Values estimated by a neural network for possibly hypothetical materials:

monoclinic Bi2SO5 (space group Pc) by ML-r2SCAN+rVV10 => VB1–VB2 splitting 0.30 eV
tetragonal Mn3Na4F12 (space group I4_1/amd) by ML-r2SCAN+U => electron m* (∥ c) 14 m₀
triclinic C14H24CuN2O10S4 (space group P-1) by ML-r2SCAN+rVV10 => energy separation to the next valence band of the same spin 0.49 eV
rhombohedral InAuPtBa (space group R3m) by ML-r²SCAN => Re(ε) at 633 nm -6
DySi2Ga4 (space group I4/mmm) by ML-r²SCAN => bulk modulus 81 GPa
tetragonal Ga4CoFeMn2 (space group P4/mmm) by ML-r²SCAN => ratio of bulk to shear moduli (K/G) 1.9
tetragonal CaCu2F8 (space group I422) by ML-r2SCAN shifted to the HSE06 gap => absorption threshold for vertical transitions at α = 10 μm⁻¹ 4.5 eV
monoclinic Pt3Cu16C4 (space group C2/m) by ML-r²SCAN => bulk modulus 176 GPa